Estimates for ideal, clean interfaces

Im-3m Mo(110) on Im-3m Ta(111) was studied in ML-predicted r2SCAN+rVV10, where its work of separation (WoS) equals 4.7 J/m^2.